According to ML-RPBE, the (100) face of CuScSnS3 (copper scandium tin sulfide) (space group Cmc21, #36) has an adsorption energy of CO by RPBE of -0.34 eV.
At the ML-DFT (r2SCAN) level, the V-Cr-Mn compound VCr5Mn6 (space group Cmmm, #65) shows a shear modulus of 72 GPa.
According to ML-DFT (r2SCAN), the AlGaSb2(001)–RuAl interface has an interface energy of 0.78 J/m².
According to ML-r2SCAN with hybrid band edges, Ge covered by a-Ca0.8Hf0.2O1.2 (remark: a learned potential made the glass; this method failed a lab check) has an electron barrier of 2.35 eV.
At the ML-r2SCANh level, Li3C2I (space group R3m, #160) shows an electronic permittivity of 3.46.
According to ML-GW (G₀W₀@r2SCAN), Mn2FeO3 (manganese iron oxide) (space group I-4m2, #119) has a predicted band gap of 1.10 eV.
At the ML model of a dielectric-dependent hybrid + SOC level, a La0.5Y0.5LuO3/La0.5Bi0.5In0.5Lu0.5O3 heterostructure grown on SrTiO3(001) (remark: this method failed a lab check) shows an electron barrier from the first layer into the second of -2.11 eV.
At the ML-hybrid DFT (HSE06) level, a (011)-oriented Li5NCl2 surface (space group Immm, #71) (from the bulk band edges) shows an ionization potential of 4.28 eV.
According to ML-DFT (r2SCAN), RhAu2Sn2Bi2 (space group C2/m) has a shear modulus of 23.6 GPa.
According to ML-DFT (r2SCAN), glassy aluminum germanium silicon oxide (Ge/(Al+Ge+Si) = 0.24, Si/(Al+Ge+Si) = 0.11) (remark: a learned potential made the glass) has a static dielectric constant of 8.1.
At the ML-r2SCAN+rVV10 with HSE06 band edges level, a S-on-Te antisite defect (S_Te) in Ga2TeS2 (space group I41md, #109) (growth conditions giving the lowest defect formation energy) (remark: further charges may be stable) shows a formation energy with Fermi level in mid gap of 0.22 eV.
According to ML-HSE06 + SOC, an Al0.4375Ga0.5625As0.625P0.375/AlAs0.3125P0.6875 heterostructure grown on GaP(001) (remark: this method failed a lab check) has an electron barrier from the first layer into the second of -0.35 eV.